All results below come from a machine-learned surrogate that estimates what the named method would give; none is a calculation or measurement. Some random noise has been added.

With the ML-estimated HSE06 functional, the neutral-state binding energy for the V_Se defect and an interstitial Na atom on neighbouring sites in WSe2 (P63/mmc) works out to 1.6 eV.
Applied to a pair of adjacent defects in monolayer WSe2 comprising substitutional Sc on the W site and the N adatom (remark: all defects neutral), ML-estimated HSE06 gives the binding energy as 0.9 eV.
Entry for Al on the Zr sublattice paired with Te occupying one O site at nearest-neighbour distance in ZrSiO4 (I41/amd): ML-estimated HSE06 binding energy (neutral pair relative to its separate neutral parts, positive if bound) = 3.4 eV.
Estimated pair dissociation energy (energy needed to split the neutral pair into isolated neutral defects) for one Nb atom in an interstitial position in the first coordination shell of an interstitial Pd atom in SnO (P4/nmm) (ML-estimated HSE06): about 1.1 eV.
Note that the ML-estimated HSE06 neutral-pair binding energy (positive when the pair is more stable than its separate neutral parts) for Mg substituting for Cu directly beside one As atom in place of a host Cu atom in Cu2O is 1.9 eV.
For a system consisting of a complex of Si at a site normally held by N and Cd substituting for Al at nearest-neighbour separation in wurtzite AlN, the ML-estimated HSE06 binding energy (energy released when two neutral defects form a neutral pair) is about 1.9 eV.
For the pairing energy (isolated neutral defects minus neutral pair, positive if bound) of the La-on-Te substitution and the Cu adatom side by side in monolayer MoTe2, ML-estimated HSE06 yields 1.6 eV.
This section concerns Au on the La sublattice and an extra Mn atom between lattice sites side by side in LaAlO3 (R-3c), whose neutral-pair binding energy (positive when the pair is more stable than its separate neutral parts) in ML-estimated HSE06 is 6.1 eV.
With the ML-estimated HSE06 functional, the defect-pair binding energy for an extra Co atom between lattice sites as a nearest neighbour of substitutional S on the O site in rutile GeO2 (remark: all defects neutral) works out to 0.8 eV.
If ML-estimated HSE06 is used for the F interstitial next to one La atom in place of a host B atom in BAs, the resulting neutral-state binding energy is 1.90 eV.
At the ML-estimated HSE06 level, the binding energy (separated minus paired, all defects neutral) for Ba at a site normally held by Ge in the first coordination shell of an extra Co atom between lattice sites in quartz-type GeO2 is 7.41 eV.
In the ML-estimated HSE06 description of the nearest-neighbour pair of B at a site normally held by Zn and an interstitial Zn atom in zinc-blende ZnSe, the pair binding energy (energy of the isolated neutral defects minus that of the neutral pair) is about 0.68 eV.
With the ML-estimated HSE06 functional, the pair binding energy for the 1NN complex of Co at a site normally held by Hf with the Sc_i defect in HfZrO4 (remark: all defects neutral) works out to about 7.15 eV.
